Surrogate-model predictions for materials that may not exist (not calculations).

Formula; Space group; Functional; Result
NaIn2Se4; Cccm; ML-HSE06 hybrid DFT; clamped-ion dielectric permittivity ε(∞) 6.35
Na2S4O6·2H2O; C2; ML-HSE06 hybrid DFT; clamped-ion dielectric permittivity ε(∞) 2.48
Gd3TiO6; Ia-3; ML-r2SCAN meta-GGA; electronic part of the relative permittivity at the r²SCAN level 4.63
Zn3B3P2O10F5; P-3; ML-r2SCAN meta-GGA; clamped-ion dielectric permittivity ε(∞) 2.52